# Properties predicted by machine learning for materials that may not exist (not first-principles results)

With an ML model of the study of adsorption in HSE06 (starting from r2SCAN+rVV10's structures), we obtain for the (311) surface plane of lanthanum monoselenide [Fm-3m, cubic] an adsorption energy of S by HSE06 of -2.1 eV. With ML-RPBE, we obtain for the (001) surface plane of AgNiSi2 [P21/m, monoclinic] an adsorption energy of H by RPBE of 0.0 eV. With ML-RPBE, we obtain for the (10-10) surface of Nb9Ga2Ge2B6N4 [P-6m2] an adsorption energy of N by RPBE of -0.9 eV. With an ML model of the study of adsorption in HSE06 (starting from r2SCAN's structures), we obtain for the (001) surface plane of monoclinic lanthanum dititanate an adsorption energy of OH by HSE06 of 2.0 eV. With ML-RPBE, we obtain for the (311) surface plane of CCPS [C2/c, monoclinic] an adsorption energy of O by RPBE of 1.1 eV. With ML-RPBE, we obtain for the (101) surface plane of Sn3AuSe2 [I4/mmm, tetragonal] an adsorption energy of CO by RPBE of 0.0 eV. Calculations on the (110) surface plane of Ni10SrP6 [Cmce, orthorhombic] with ML-RPBE yield an adsorption energy of S by RPBE of -1.4 eV. With ML-RPBE, we obtain for the (010) surface plane of Hf4C [Cmce, orthorhombic] an adsorption energy of OH by RPBE of -2.3 eV. With ML-r²SCAN, we obtain for the (0001) surface plane of Pt3Ga5In6 [P-3m1, trigonal] an adsorption energy of CH3 by r2SCAN of 0.7 eV. With ML-RPBE, we obtain for the (20-1) surface plane of Ag2Mg3Y2 [C2/m, monoclinic] an adsorption energy of C by RPBE of 2.0 eV. Calculations on the (10-10) surface plane of Ga4LaSr [P6/mmm, hexagonal] with an ML model of the study of adsorption in HSE06+D4 (starting from r2SCAN's structures) yield an adsorption energy of Cl by HSE06+D4 of -2.7 eV. With ML-RPBE, we obtain for the (201) surface plane of InNb5 [P4/mmm, tetragonal] an adsorption energy of O by RPBE of -2.2 eV. With an ML model of the study of adsorption in HSE06+D4 (starting from r2SCAN's structures), we obtain for the (111) surface plane of La7B12Ru3W4 [P1, triclinic] an adsorption energy of H by HSE06+D4 of -1.2 eV. With an ML model of the study of adsorption in HSE06+D4 (starting from r2SCAN+rVV10's structures), we obtain for the (111) surface plane of palladium an adsorption energy of CO by HSE06+D4 of -2.2 eV. Calculations on the (100) surface plane of ZrSn [Pm-3m, cubic] with ML-RPBE yield an adsorption energy of S by RPBE of -1.7 eV. With an ML model of the study of adsorption in HSE06+D4 (starting from r2SCAN's structures), we obtain for the (110) surface of PtAl [Pm-3m] an adsorption energy of OH by HSE06+D4 of -0.7 eV. With ML-r²SCAN, we obtain for the (001) surface plane of InW6Ta6Mg4GeC9 [Cm, monoclinic] an adsorption energy of H by r2SCAN of -0.3 eV. With an ML model of the study of adsorption in HSE06+D4 (starting from r2SCAN's structures), we obtain for the (201) surface plane of Cr4Se3S [Cmmm, orthorhombic] an adsorption energy of H by HSE06+D4 of 0.3 eV. With an ML model of the study of adsorption in HSE06+D4 (starting from r2SCAN's structures), we obtain for the (201) surface of ErScO3 [Pnma] an adsorption energy of H by HSE06+D4 of 0.5 eV. Calculations on the (010) surface plane of La2FeTb2 [C2/m, monoclinic] with ML-RPBE yield an adsorption energy of H by RPBE of -0.8 eV. Calculations on the (100) surface plane of Ga2HfGd [Cmcm, orthorhombic] with ML-r²SCAN yield an adsorption energy of H by r2SCAN of -0.9 eV. Calculations on the (100) surface of BaRhAs [P213] with ML-r²SCAN yield an adsorption energy of CO by r2SCAN of -1.9 eV. Calculations on the (0001) surface plane of InK [R-3m, rhombohedral] with ML-RPBE yield an adsorption energy of H by RPBE of 0.3 eV. With an ML model of the study of adsorption in HSE06+D4 (starting from r2SCAN's structures), we obtain for the (111) surface of TiBIr2Rh6 [Cmmm] an adsorption energy of H by HSE06+D4 of -1.0 eV. Calculations on the (11-20) surface of Ca5ZnPb3 [P63/mcm] with an ML model of the study of adsorption in HSE06 (starting from r2SCAN's structures) yield an adsorption energy of S by HSE06 of -2.4 eV. With ML-r²SCAN, we obtain for the (011) surface of IrSi [Pnma] an adsorption energy of H by r2SCAN of -0.6 eV. With an ML model of the study of adsorption in HSE06+D4 (starting from r2SCAN's structures), we obtain for the (31-1) surface plane of BiP5 [P21/m, monoclinic] an adsorption energy of C by HSE06+D4 of 3.9 eV. Calculations on the (021) surface plane of WLiSbO6 [P312, trigonal] with an ML model of the study of adsorption in HSE06 (starting from r2SCAN's structures) yield an adsorption energy of F by HSE06 of 1.6 eV. With an ML model of the study of adsorption in HSE06+D4 (starting from r2SCAN's structures), we obtain for the (10-11) surface plane of Rh2ZnZrMg2 [R-3, rhombohedral] an adsorption energy of H by HSE06+D4 of -0.7 eV. Calculations on the (100) surface of LaPt4Ge12 [Im-3] with ML-RPBE yield an adsorption energy of H by RPBE of 0.0 eV. With ML-r²SCAN, we obtain for the (100) surface plane of Al3CaBa12 [P4/mmm, tetragonal] an adsorption energy of F by r2SCAN of -3.2 eV. Calculations on the (001) surface plane of AlZr2Ge [Amm2, orthorhombic] with ML-r²SCAN yield an adsorption energy of H by r2SCAN of -0.6 eV.